Output of a DFT surrogate for materials that may not exist (not first-principles results):

ML-r2SCAN meta-GGA run on VZnC in P21/m finished: resistivity ρ at 300 K = 28.3 μΩ cm
ML-r2SCAN meta-GGA run on Ti8Nb4Ga2SnB3C6 in Cm finished: resistivity ρ at 300 K = 33.1 μΩ cm
ML-PBEsol + spin-orbit coupling run on NbTe₃ in Cmcm finished: resistivity ρ at 300 K = 55 μΩ cm
ML-r2SCAN meta-GGA run on Ni₅SiY₃ in Imma finished: resistivity ρ at 300 K = 48 μΩ cm
ML-r2SCAN meta-GGA run on CuGe₃MgNiSr in R3m finished: resistivity ρ at 300 K = 22.1 μΩ cm
ML-r2SCAN meta-GGA run on Y6IrIn2 in Amm2 finished: resistivity ρ at 300 K = 157 μΩ cm
ML-r2SCAN meta-GGA run on BaB4 in P4/mbm finished: resistivity ρ at 300 K = 35.4 μΩ cm
ML-r2SCAN meta-GGA run on NiPd₇Sn₄ in R32 finished: resistivity ρ at 300 K = 22.9 μΩ cm
ML-r2SCAN meta-GGA run on Li4Hf3CrO5 in P4/nmm finished: resistivity ρ at 300 K = 31.4 μΩ cm
ML-PBEsol + spin-orbit coupling run on La3PtSb in Pnma finished: resistivity ρ at 300 K = 219 μΩ cm
ML-PBEsol + spin-orbit coupling run on PuSe2 in P4/nmm finished: resistivity ρ at 300 K = 41.1 μΩ cm
ML-r2SCAN meta-GGA run on Pd3Sn4 in R-3m finished: resistivity ρ at 300 K = 11.6 μΩ cm
ML-r2SCAN meta-GGA run on Cu₄Ge₄Sn₅ in I4/m finished: resistivity ρ at 300 K = 29.1 μΩ cm
ML-r2SCAN meta-GGA run on CaSn in Cmcm finished: resistivity ρ at 300 K = 40.5 μΩ cm
ML-r2SCAN meta-GGA run on Ge₄Ni in Im3̄ finished: resistivity ρ at 300 K = 30.4 μΩ cm
ML-r2SCAN meta-GGA run on AlLaRhY in P6₃/mmc finished: resistivity ρ at 300 K = 90 μΩ cm
ML-r2SCAN meta-GGA run on CoCrDySi₂ in I4̄m2 finished: resistivity ρ at 300 K = 24.9 μΩ cm
ML-DFT (PBEsol) run on As₂Cu₈InP₂V in P3m1 finished: resistivity ρ at 300 K = 43.1 μΩ cm
ML-r2SCAN meta-GGA run on AgAu₁₀In₅Mg₃Sr in Pmmm finished: resistivity ρ at 300 K = 17.0 μΩ cm
ML-DFT (PBEsol) run on NiIn2Sb3 in I4cm finished: resistivity ρ at 300 K = 31.5 μΩ cm
ML-r2SCAN meta-GGA run on Mn12NbNi2C12 in P4/mmm finished: resistivity ρ at 300 K = 61 μΩ cm
ML-r2SCAN meta-GGA run on B₅Mg₈Sn₂V in P6̄ finished: resistivity ρ at 300 K = 27.4 μΩ cm
ML-r2SCAN meta-GGA run on GaHfLa in P4/nmm finished: resistivity ρ at 300 K = 84 μΩ cm
ML-r2SCAN meta-GGA run on B₃Ir₄ in Fmm2 finished: resistivity ρ at 300 K = 32.8 μΩ cm
ML-r2SCAN meta-GGA run on TaV2CN in P21/m finished: resistivity ρ at 300 K = 28.8 μΩ cm
ML-r2SCAN meta-GGA run on Co₂Si₂Ti in P4/nmm finished: resistivity ρ at 300 K = 50 μΩ cm
ML-r2SCAN meta-GGA run on Cu₂Ge₂Sb₂Te₈Zr₅ in Cm finished: resistivity ρ at 300 K = 44.1 μΩ cm
ML-DFT (PBEsol) run on C₂Fe₄MgTi₃ in R3̄m finished: resistivity ρ at 300 K = 56 μΩ cm
ML-r2SCAN meta-GGA run on SrPd2Ti2 in I4/mmm finished: resistivity ρ at 300 K = 48 μΩ cm
ML-r2SCAN meta-GGA run on B₂CTa₃ in Cmmm finished: resistivity ρ at 300 K = 26.3 μΩ cm
ML-r2SCAN meta-GGA run on Ge₆Ir₇Lu₄ in Im3̄m finished: resistivity ρ at 300 K = 39.7 μΩ cm
ML-r2SCAN meta-GGA run on Sc4GeTe2 in I-42d finished: resistivity ρ at 300 K = 148 μΩ cm